Rough figures, taken from calculations and perturbed at random.

Q: What is the approximate r2SCAN with hybrid band edges valence-edge offset (barrier for holes from GaAs into Ti0.9Sc0.1O1.95) for the a-Ti0.9Sc0.1O1.95/GaAs interface (remark: a learned potential made the glass; this method failed its lab check)? A: about 3.2 eV.
If you need the Schottky barrier height for holes for I4/m Ti5Se4(110) on Fm-3m KH(100) (remark: this method failed a lab check: a barrier's change between two metals on one substrate), approximate r2SCAN+rVV10 with HSE06 band edges gives 2.7 eV.
Entry for P63/mmc Ta2GaC(0001) on P-3m1 Pr2O2S(0001) (remark: this method failed a lab check: a barrier's change between two metals on one substrate; 4f levels left out): approximate r2SCAN+rVV10 with HSE06 band edges Schottky barrier height for holes = about 3.71 eV.
Density functional theory with approximate r2SCAN with HSE06 band edges puts the Schottky barrier height for holes for Au3In on 6H-SiC(000-1) (remark: this method failed its lab check) at 0.5 eV.
System: orthorhombic Ni2Si(001) on top of cubic LuNiSb(110) (remark: this method failed a lab check: a barrier's change between two metals on one substrate); functional: approximate r2SCAN+rVV10 with HSE06 band edges; Schottky barrier height for holes: -0.8 eV.
Within approximate r2SCAN+rVV10 with HSE06 band edges, the Schottky barrier height for holes for cubic FeNi3(100) on top of t-ZrO2(001) (remark: this method failed a lab check: a barrier's change between two metals on one substrate) comes to about 4.78 eV.
We consider a Mo3Si/Si(110) stack, with interfacial Li (remark: this method failed its lab check), for which the approximate r2SCAN with HSE06 band edges Schottky barrier height for holes is about 0.78 eV.
Based on approximate r2SCAN with HSE06 band edges, the Schottky barrier height for holes for a BePd/Ge(110) stack (remark: this method failed its lab check) is estimated at -0.1 eV.
The table lists the approximate r2SCAN with HSE06 band edges Schottky barrier height for holes for NiSi2 on Si(001), with segregated Te (remark: this method failed its lab check) as about 1.1 eV.
At the approximate r2SCAN+rVV10 with HSE06 band edges level, the Schottky barrier height for holes for Fddd TiSi2(010) on F-43m AlSb(110) (remark: this method failed a lab check: a barrier's change between two metals on one substrate) is about 0.22 eV.
What does approximate r2SCAN+rVV10 with HSE06 band edges give for the Schottky barrier height for holes of TaN(10-11) (P-6m2) on top of tetragonal Th2N2Te(101) (remark: this method failed a lab check: a barrier's change between two metals on one substrate)? 1.6 eV.
For a Pd3Sn/ZnO(10-10) stack (remark: this method failed its lab check), the approximate r2SCAN with HSE06 band edges Schottky barrier height for holes is 2.65 eV.
